Surrogate-model predictions

Q: What does estimated r²SCAN+rVV10 give for Pbca HfO2(010) on Cmcm CsCuO(100)?
A: The work of separation is 1.3 J/m2.

Q: What does estimated r²SCAN+rVV10 give for the tetragonal TiSb$_2$(110)/hexagonal Dy(0001) interface?
A: The work of separation is 2.5 J/m2.

Q: What does estimated r²SCAN+rVV10 give for C2/m CuAl(001) on R-3m Sb(0001)?
A: The work of separation is 1.2 J/m2.

Q: What does estimated r²SCAN+rVV10 give for the cubic CdTe(111)A/orthorhombic CsS(010) interface?
A: The work of separation is 0.4 J/m2.